Estimates, from a fitted model

# ML-estimated tensile modulus [GPa]
NNi2 (Fd-3m) | 180
Ti0.54P0.0022Ta0.2178V0.24C | 480
Sc2Zr2O5Se2 | 160
Ti0.76Nb0.24C | 490
Cu2TlC | 90
Ni0.3Cu0.7 | 160
PdCuO3 (R3c, #161) | 150
CaBi3 | 35
Pt0.92Rh0.08 | 180
Ti2BS | 270
ordered HfSi0.875Ge0.125 | 240
Mn2AlC | 220
Ti0.2Nb0.8C | 500
Hf0.55Zr0.45C | 420
Cr3Ru | 270
CaV2 | 64
AlAg3 | 80
CoSnPt | 160
YFe6.2Al5.8 | 200
GdSbSeO (P4/nmm, #129) | 71
Nb6AlSiC4 | 320
Ti3Si0.53Ge0.47C2 | 320
Nb7Pt0.18Co5.82 | 240
Fe4In (Pm-3m) | 150